Surrogate-model predictions

Crystal & Space group & System & Theory & Remark & Result \\
\hline
α-quartz SiO2 & - & Sn_{Si}-Cu_{Si} associate & ML-predicted HSE & shallow levels aren't counted & (-/2-) double acceptor level above the valence band 3.61 eV \\
YF3 & Pnma & Pt hopping between interstitial positions, orthorhombic, charge state 0 & estimated r²SCAN & - & migration barrier 1.14 eV \\
HfO2 & P21/c & P hopping between interstitial positions, monoclinic, charge state +3 & surrogate r²SCAN & - & migration barrier 2.54 eV \\
wurtzite AlN & P63mc & C on Al's site next to interstitial K & ML-HSE & - & binding energy (C_{Al} (q = 0) + K_{i} (q = +1) → (C_{Al}-K_{i}) (q = +1), positive means attraction) 1.16 eV \\
ceria (CeO2) & - & K_{i}-I_{O} associate & surrogate HSE & - & binding energy (I_{O} (q = +1) + K_{i} (q = +1) → (I_{O}-K_{i}) (q = +2), positive means attraction) 0.09 eV \\
cubic diamond (C) & - & Fe_{i}-Sc_{C} associate & surrogate HSE & - & binding energy (EF at midgap, positive means attraction) 2.33 eV \\
hexagonal GaN & - & Li_{i}-C_{Ga} associate & surrogate HSE & shallow levels aren't counted & (2+/+) double donor level above the valence band 2.86 eV \\
rutile SnO2 & P42/mnm & In on Sn's site next to interstitial Fe & ML-HSE & - & binding energy (In_{Sn} (q = -1) + Fe_{i} (q = +1) → (In_{Sn}-Fe_{i}) (q = 0), positive means attraction) 0.69 eV \\
rock-salt MgO & - & O_{i}-As_{O} associate & estimated HSE & shallow levels aren't counted & (-/3-) transition level above the valence band 5.1 eV \\
rutile GeO2 & P42/mnm & Te on O's site next to interstitial F & ML-estimated HSE & shallow levels aren't counted & (0/-) acceptor level above the valence band 1.93 eV \\
ZrO2 & P21/c & diffusion of the Ca_{Zr}-V_{Zr} complex, monoclinic, charge state -6 & ML-predicted r²SCAN & - & migration barrier 2.45 eV \\
zinc-blende Si0.5Ge0.5 & F-43m & Sc_{Si}-C_{Si} associate, modeled as an ordered alloy & ML-HSE & - & binding energy (neutral pair from neutral constituents, positive means attraction) 0.24 eV \\
HfZrO4 & Pc & Se migration by the interstitial mechanism, ordered ferroelectric, charge -2 & ML-HSE & - & migration barrier 1.18 eV \\
ZnTe & F-43m & B migration by the interstitial mechanism, zinc-blende, charge +3 & surrogate r²SCAN & - & migration barrier 0.87 eV \\
tetragonal SrTiO3 & I4/mcm & Mg on Ti's site next to Y on Ti's site & ML-predicted HSE & - & binding energy (neutral pair from neutral constituents, positive means attraction) 0.32 eV \\
alpha-Al2O3 & - & O_{i}-C_{O} associate & ML-estimated HSE & - & binding energy (C_{O} (q = -1) + O_{i} (q = 0) → (C_{O}-O_{i}) (q = -1), positive means attraction) 2.2 eV \\